Estimates for ideal, clean interfaces

ML-predicted r2SCAN+rVV10 run on Fm-3m La(111) on I-42d AgGaS2(101) (remark: this method failed a lab check: work of separation) finished: work of separation = 2.26 J/m²
ML-predicted r2SCAN+rVV10 run on NdZn (100) (Pm3̄m) with a ScPd₃ (110) (Pm3̄m) overlayer finished: work of separation = 3.38 J/m²
ML-predicted r2SCAN+rVV10 run on MnAs (101̄0) (P6₃/mmc) with a Mo₃Si (100) (Pm3̄n) overlayer finished: work of separation = 2.86 J/m²
ML-predicted r2SCAN+rVV10 run on Pnma Ru4Si3(001) on P63mc CdS(10-10) (remark: this method failed a lab check: work of separation) finished: work of separation = 1.27 J/m²
ML-predicted r2SCAN+rVV10 run on LaInO₃ (110) (Pnma) with a GeO₂ (101̄0) (P3₁21) overlayer finished: work of separation = 2.22 J/m²
ML-predicted r2SCAN+rVV10 run on FePt (100) (P4/mmm) with a V₂AlC (101̄0) (P6₃/mmc) overlayer finished: work of separation = 3.25 J/m²
ML-predicted r2SCAN+rVV10 run on MoSi₂ (001) (I4/mmm) with a Co₂B (101) (I4/mcm) overlayer finished: work of separation = 4.36 J/m²
ML-predicted r2SCAN+rVV10 run on Al₃Sc (111)/SiO₂ (110) (rutile type) (remark: this method failed a lab check: a work of adhesion's change between two substrates) finished: work of separation = 1.25 J/m²
ML-predicted r2SCAN+rVV10 run on I-42m Cu2ZnGeSe4(101) on R-3m SrCN2(11-20) finished: work of separation = 1.23 J/m²
ML-predicted r2SCAN+rVV10 run on HfB₁₂ (110) (Fm3̄m) with a Ti₃AlN (110) (Pm3̄m) overlayer finished: work of separation = 5.79 J/m²
ML-predicted r2SCAN+rVV10 run on Be (0001) (P6₃/mmc) with a Nb₅Si₃ (110) (I4/mcm) overlayer finished: work of separation = 3.42 J/m²
ML-predicted r2SCAN+rVV10 run on Ag (100) (Fm3̄m) with a NiTe₂ (0001) (P3̄m1) overlayer finished: work of separation = 1.24 J/m²
ML-predicted r2SCAN+rVV10 run on SrHg (111) (Pm3̄m) with a TiAlN₂ (001) (P4/mmm) [rock salt (100)] overlayer finished: work of separation = 1.23 J/m²
ML-predicted r2SCAN+rVV10 run on Ga₂Se₃ (010) (Cc) with a MgAu (110) (Pm3̄m) overlayer (remark: this method failed a lab check: work of separation) finished: work of separation = 1.01 J/m²
ML-predicted r2SCAN+rVV10 run on LiF (100) (Fm3̄m) with an Os (0001) (P6₃/mmc) overlayer (remark: this method failed a lab check: work of separation) finished: work of separation = 0.42 J/m²
ML-predicted r2SCAN+rVV10 run on YN (100) (Fm3̄m) with a W₂B (001) (I4/mcm) overlayer (remark: this method failed a lab check: work of separation) finished: work of separation = 2.66 J/m²
ML-predicted r2SCAN+rVV10 run on PdP₂O₆ (010) (Pmna) with a SrNb₄O₆ (001) (P4/mmm) overlayer (remark: this method failed a lab check: work of separation) finished: work of separation = 1.79 J/m²
ML-predicted r2SCAN+rVV10 run on Ca(111) on SrF2(110) (fluorite structure) (remark: this method failed a lab check: a work of adhesion's change between two substrates) finished: work of separation = 0.57 J/m²
ML-predicted r2SCAN+rVV10 run on Pt (111) (Fm3̄m) with a NdGa₂ (101̄1) (P6/mmm) overlayer finished: work of separation = 3.92 J/m²
ML-predicted r2SCAN+rVV10 run on CsO (010) (Immm) with a FeB (001) (Pnma) overlayer (remark: this method failed a lab check: work of separation) finished: work of separation = 0.48 J/m²
ML-predicted r2SCAN+rVV10 run on NbFeSb (100) (F4̄3m) with an Au (111) (Fm3̄m) overlayer (remark: this method failed a lab check: work of separation) finished: work of separation = 2.36 J/m²
ML-predicted r2SCAN+rVV10 run on Sr₃SnO (100) (Pm3̄m) with a Nb₂B₃ (010) (Cmcm) overlayer finished: work of separation = 1.93 J/m²
ML-predicted r2SCAN+rVV10 run on LaGaO₃ (001) (Pnma) with a Pt₃Ge (112) (I4/mcm) overlayer (remark: this method failed a lab check: work of separation) finished: work of separation = 1.43 J/m²
ML-predicted r2SCAN+rVV10 run on Cmcm YGe(010) on I-4 Zr3Te(101) finished: work of separation = 2.06 J/m²